Neural-network predictions (not first-principles results)

barium metavanadate (BaV2O6) (#162); ML-r2SCAN shifted to the HSE06 gap; refractive index at 589 nm (across c): 2.65
Li6NaSbO6 (#166); ML-r2SCAN shifted to the HSE06 gap; refractive index at 589 nm (across c): 1.71
CaKSb (#194); ML-r2SCAN shifted to the HSE06 gap + SOC; refractive index at 589 nm (across c): 3.37
Ca6N3I2Cl (#164); ML-r2SCAN shifted to the HSE06 gap; refractive index at 589 nm (across c): 2.26